ML estimates for real and hypothetical materials (not calculations)

We ran ML-r²SCAN on IrZn on amorphous SiO2 (remark: a learned potential made the glass; this method failed a lab check) and found that its effective work function is 4.0 eV.
When Au3V deposited on a-Al2O3 is calculated with ML-r²SCAN (remark: a learned potential made the glass; this method failed a lab check), the effective work function is 4.6 eV.
We ran ML-r²SCAN on crystalline Hf3NbN4 deposited on a-SiO2 (remark: a learned potential made the glass; this method failed a lab check) and found that its effective work function is 4.8 eV.
We ran ML-r²SCAN on crystalline Pd3Ir on amorphous ZrO2 with 4.5 O/nm² between them (remark: a learned potential made the glass; this method failed a lab check) and found that its effective work function is 5.7 eV.
When Mg3Re deposited on a-SiO2 is calculated with ML-r²SCAN (remark: a learned potential made the glass; this method failed a lab check), the effective work function is 3.3 eV.
We ran ML-r²SCAN on crystalline W3AlN4 deposited on a-HfO2, with 4.5 interfacial O atoms per nm² (remark: a learned potential made the glass; this method failed a lab check) and found that its effective work function is 4.5 eV.
We ran ML-r²SCAN on CdMg on amorphous HfO2 with 7 O/nm² between them (remark: a learned potential made the glass; this method failed a lab check) and found that its effective work function is 3.8 eV.
We ran ML-r²SCAN on largely disordered CrHf deposited on a-SiO2 (remark: a learned potential made the glass; this method failed a lab check) and found that its effective work function is 3.6 eV.
When CuMo on amorphous ZrO2 is calculated with ML-r²SCAN (remark: a learned potential made the glass; this method failed a lab check), the effective work function is 4.0 eV.
When HfMo deposited on a-ZrO2 is calculated with ML-r²SCAN (remark: a learned potential made the glass; this method failed a lab check), the effective work function is 3.8 eV.
When Ag3Si on amorphous HfO2 is calculated with ML-r²SCAN (remark: a learned potential made the glass; this method failed a lab check), the effective work function is 4.0 eV.
When HfTi on amorphous Al2O3 is calculated with ML-r²SCAN (remark: a learned potential made the glass; this method failed a lab check), the effective work function is 3.7 eV.
We ran ML-r²SCAN on IrRh deposited on a-HfO2 (remark: a learned potential made the glass; this method failed a lab check) and found that its effective work function is 4.7 eV.
When Nb3Ni deposited on a-HfSiO4 is calculated with ML-r²SCAN (remark: a learned potential made the glass; this method failed a lab check), the effective work function is 4.1 eV.
When crystalline Nb3W on amorphous HfO2 is calculated with ML-r²SCAN (remark: a learned potential made the glass; this method failed a lab check), the effective work function is 3.8 eV.
When Os3Sb deposited on a-ZrO2 is calculated with ML-r²SCAN (remark: a learned potential made the glass; this method failed a lab check), the effective work function is 4.6 eV.